# Learned estimates of DFT results for real and hypothetical materials (not calculations)

formula; space group; case; theory; remark; result
CoAuO2; P6_3/mmc, hexagonal; -; ML-HSE06 hybrid DFT; -; estimated electronic band gap 1.54 eV
junction between AlGaAs (81.25% Al) and GaAsP (6.25% P), pseudomorphic on AlAs(001); -; -; ML-HSE06 + SOC; this method failed a lab check; valence band step from the second layer to the first layer -0.47 eV
LiBO2; C2/m, monoclinic; -; ML-r2SCAN meta-GGA; -; high-frequency dielectric constant ε_∞ 2.42
La2CeCr2Ru4; Fd-3m, cubic; -; ML-r2SCAN, quasi-harmonic to first order; -; mean linear thermal expansion coefficient at 300 K from r2SCAN 10.4 ppm/K
TiTaCo2Ir2Zn2; P-4m2, tetragonal; -; ML-r2SCAN meta-GGA; -; estimated electronic band gap 0.00 eV
La26.4Si11.3O62.3 glass; -; -; ML-r2SCAN with HSE06's shift; "a learned potential made the glass; this method failed a lab check"; estimated band gap energy by the Tauc method 5.60 eV
DyAg4In4; P6_3/mmc, hexagonal; -; ML-r2SCAN meta-GGA; -; resistivity ρ at 300 K 20.2 uOhm cm
TlTeF5; Pnma, orthorhombic; -; ML-r2SCAN and r2SCAN+rVV10; -; static relative permittivity 10.7
SrCaZr2O6; Pmc2_1, orthorhombic; -; ML-r2SCAN meta-GGA; -; formation energy -3.60 eV per atom
Sc2Pt3GaSn4; P-4m2; -; ML-r2SCAN meta-GGA; -; formation energy -0.60 eV per atom
amorphous Si43Pb43Nb14 oxide; -; -; ML-r2SCAN+rVV10; a learned potential made the glass; E_form -2.43 eV per atom
LaCo2Ru(110) surface; Fm-3m, cubic; -; ML-r2SCAN meta-GGA; -; surface energy σ 0.67 J/m2
CaLaAsTe; P4_2/mmc, tetragonal; hydrogen interstitial (H_{i}); an ML model of the study of a defect (r2SCAN+rVV10, against HSE06's band edges); further charges may be stable; defect formation energy E_f (E_F at midgap, most favorable chemical potentials) 1.03 eV
SrLaRbSe3; Pnma, orthorhombic; -; ML-r2SCAN+rVV10; -; formation energy -2.13 eV per atom
AgAsS; Pca2_1, orthorhombic; -; ML-HSE06 + SOC; -; m_h* 0.44 mₑ
Hg2As3P; C2, monoclinic; arsenic antisite on the mercury site (As_{Hg}), under the most favorable growth conditions for the defect; ML-r2SCAN+rVV10 with HSE06 band edges; further charges may be stable; energy of defect formation with the Fermi level at the gap centre 0.73 eV
CdIn2GeP4; I-4; -; ML-r2SCAN+rVV10; -; m_h* 0.43 mₑ
Sc2S3; Pm; -; ML-HSE06 hybrid DFT; -; high-frequency dielectric constant ε_∞ 6.65
V6PtSi; Pm-3; neutral V vacancy, V-rich; ML-r2SCAN meta-GGA; -; formation energy E_f 2.52 eV
Ru(10-10)/antimonene monolayer junction; -; -; ML-r2SCAN+rVV10; -; ideal work of separation (unrelaxed) 3.65 J/m2
Nb2V3Ge; P63/mmc; -; ML-DFT (PBEsol); -; B_0 196 GPa
Zn2Ge2AsP3; C2, monoclinic; chromium substitutional on zinc (Cr_{Zn}); ML-r2SCAN with HSE06 band edges; further charges may be stable; acceptor ionization energy (-1/0) 1.18 eV
PaN(110) (Fm-3m)/Bi2Te2S(0001) (R-3m); -; -; ML-r2SCAN+rVV10 with HSE06 band edges; this method failed a lab check; φ_Bn -0.83 eV
junction between HgZnTe (25% Hg) and In0.4375Ga0.5625As0.25Sb0.75, pseudomorphic on InP(001); -; -; ML-HSE06 + SOC; this method failed a lab check; valence band step from the second layer to the first layer -0.46 eV
Na8SnO6; P6_3cm, hexagonal; -; ML-DD-r2SCANH with spin-orbit coupling; -; estimated electronic band gap 5.06 eV
Fe4Cr3O15; Imm2, orthorhombic; -; ML-r2SCAN+U; -; estimated electronic band gap 1.56 eV
Y3MgSn2; P-3m1; (0001) surface; ML-r2SCAN meta-GGA; -; surface energy σ 0.94 J/m2
Y2SiO5(−111)–Rh(001) interface; -; -; ML-r2SCAN+rVV10 with HSE06 band edges; -; φ_Bn 3.35 eV
CoSn2; Fm-3m, cubic; interstitial tin (Sn_{i}) diffusion, path: the easiest; ML-r2SCAN on a learned potential's paths; -; migration barrier E_m 0.65 eV
KMgSn5; P1, triclinic; -; ML-r2SCAN+rVV10; -; modulus of elasticity in shear 15.8 GPa
LaDy2YPd2; Fd-3m; -; ML-r2SCAN meta-GGA; -; resistivity ρ at 300 K 109 uOhm cm
MoVZn2; P4/mmm; -; ML-r2SCAN meta-GGA; -; formation energy -0.04 eV per atom